Ca$_{5}$Ga$_{2}$P$_{6}$ (Pbam)
functional: ML-r2SCANh
static dielectric constant: 14.7

film of La on ZnSe(110)
functional: ML-r2SCAN
areal energy density of the interface: -4.49 J/m2